Pb(111) on CeO$_2$(110) / ML-r2SCAN+rVV10 (remark: this method failed a lab check) / W$_{sep}$ 0.86 J/m^2
rhombohedral CoNbTi$_4$ [R3, #146], (21$\bar{3}$1) surface plane / ML-RPBE / energy of hydrogen adsorption with the revised Perdew–Burke–Ernzerhof (RPBE) functional -0.96 eV
Ru(10$\bar{1}$1) contact to monolayer h-BN / ML-r2SCAN+rVV10 / work per unit area to rigidly separate the interface 0.66 J/m^2
triclinic Ti$_2$SrO$_5$ [P$\bar{1}$, #2] / ML-r²SCAN / bulk modulus B 112 GPa